# Properties predicted by machine learning for real and hypothetical materials

| crystal | theory | remark | result |
|---|---|---|---|
| junction between Ga0.875Al0.125Sb and Ga0.125Al0.875Sb grown on AlP0.3125Sb0.6875(001) | ML-HSE06 + SOC | this method failed a lab check | barrier height for electrons going from Al0.125Ga0.875Sb to Al0.875Ga0.125Sb 0.0 eV |
| Cd0.625Mg0.375S0.1875Se0.8125/In0.3125Al0.6875As on InP(001) | ML-HSE06 + SOC | this method failed a lab check | barrier height for electrons going from Cd0.625Mg0.375S0.1875Se0.8125 to In0.3125Al0.6875As 0.6 eV |
| junction between In0.8125Ga0.1875As0.1875P0.8125 and Ga0.75In0.25As grown on GaAs0.3125Sb0.6875(110) | ML-HSE06 + SOC | this method failed a lab check | barrier height for electrons going from In0.8125Ga0.1875As0.1875P0.8125 to In0.25Ga0.75As -0.3 eV |
| junction between Al0.625Ga0.375As0.5Sb0.5 and CdS grown on AlAs(001) | ML-HSE06 + SOC | this method failed a lab check | barrier height for electrons going from Al0.625Ga0.375As0.5Sb0.5 to CdS -0.9 eV |
| junction between In0.375Ga0.625As0.125Sb0.875 and Ga0.75In0.25Sb grown on In0.75Al0.25As(001) | ML-HSE06 + SOC | this method failed a lab check | barrier height for electrons going from In0.375Ga0.625As0.125Sb0.875 to In0.25Ga0.75Sb 0.2 eV |
| junction between Mg0.9375Hg0.0625Se and Zn0.5Hg0.5Se grown on GaAs(001) | ML-HSE06 + SOC | this method failed a lab check | barrier height for electrons going from Hg0.0625Mg0.9375Se to Hg0.5Zn0.5Se -1.2 eV |
| junction between Ga0.875Al0.125Sb and Al0.5In0.5As grown on GaSb(001) | ML-HSE06 + SOC | this method failed a lab check | barrier height for electrons going from Al0.125Ga0.875Sb to In0.5Al0.5As -0.4 eV |
| Hg0.0625Zn0.9375S0.875Se0.125/AlAs0.625P0.375 on Hg0.125Zn0.875S(001) | ML-HSE06 + SOC | this method failed a lab check | barrier height for electrons going from Hg0.0625Zn0.9375S0.875Se0.125 to AlAs0.625P0.375 -0.2 eV |
| Zn0.875Mg0.125Se/Si on Si0.25Ge0.75(110) | ML-HSE06 + SOC | this method failed a lab check | barrier height for electrons going from Zn0.875Mg0.125Se to Si -0.4 eV |
| junction between Ga0.0625In0.9375As and Ga0.5625In0.4375Sb grown on In0.75Al0.25As(001) | ML-HSE06 + SOC | this method failed a lab check | barrier height for electrons going from In0.9375Ga0.0625As to In0.4375Ga0.5625Sb 0.9 eV |
| junction between Mg0.875Hg0.125Te and MgTe0.6875Se0.3125 grown on CdTe(001) | ML-HSE06 + SOC | this method failed a lab check | barrier height for electrons going from Hg0.125Mg0.875Te to MgSe0.3125Te0.6875 0.1 eV |
| junction between AlN and Ga0.9375In0.0625N grown on Al0.1875Ga0.8125N(0001) | ML-HSE06 + SOC | this method failed a lab check | barrier height for electrons going from AlN to In0.0625Ga0.9375N -1.6 eV |